The following values are all machine-learning estimates of the named functional's results, rather than calculations or measurements. Some random noise has been added.

For a layer of Au(111) on a substrate of Pd-terminated PdCoO2(0001) with 6.3 atoms/nm² of S sandwiched between them (remark: this method has passed no lab check, and failed one on pairs that react), we find the ML-predicted r2SCAN+rVV10 work of separation (relaxed separated slabs minus the joined interface, per unit area, with the impurity on its preferred side) to be 0.69 J/m2.
We consider the S-on-Si substitution at the junction of YSi and SiGe(110) (remark: an idealized interface), for which the ML-predicted r2SCAN meta-GGA dopant segregation energy (positive if the dopant prefers the semiconductor interior to every interface site) is about -2.6 eV.
Checked the ML-predicted r2SCAN+rVV10 relaxed work of separation for an overlayer of NiAl(110) on YB2(10-11) with N at 8.4 atoms per nm² at the buried interface (remark: this method has passed no lab check, and failed one on pairs that react) and got 1.9 J/m2.
Based on ML-predicted HSE06 hybrid DFT, the binding energy for neutral pair from neutral constituents (energy cost of separating the pair) for a Ru_Mo-Cl_i pair in 2H-molybdenum disulphide (P63/mmc) is estimated at about 0.7 eV.
If you need the interface segregation energy (referenced to the dopant inside the semiconductor, negative if the best interface site attracts it) for N at a site normally held by Ge sitting between the NbSi2 film and the Ge(110) surface (remark: an idealized interface), ML-predicted r2SCAN meta-GGA gives about -2.6 eV.
ML-predicted r2SCAN meta-GGA interface segregation energy for the Lu5Si3/Si(100) heterointerface hosting interstitial Sc (remark: an idealized interface): about -3.0 eV.
The ML-predicted HSE06 hybrid DFT data give the binding energy for neutral defects (positive = bound) for Bi on O's site next to S on O's site in wurtzite ZnO (P63mc) as about -0.22 eV.
